Surrogate-model predictions

## ferroelectric orthorhombic HfO2, nearest-neighbor pair of a F atom occupying an O site and a Cu_Hf substitution
ML-estimated HSE06 results
remark: shallow levels aren't counted
thermodynamic charge transition level (+2/+1) from the valence band: 0.43 eV

## HfZrO4 in Pc, single Ge atom replacing Zr adjacent to Mn occupying one Zr site, an ordered alloy
estimated HSE06 results
remark: shallow levels aren't counted
+1/0 level relative to the VBM: 1.15 eV

## hexagonal La2O3 in P-3m1, substitutional Lu on the La sublattice next to the O vacancy
surrogate HSE06 results
remark: shallow levels aren't counted
transition level above valence band (+2/+1): 3.88 eV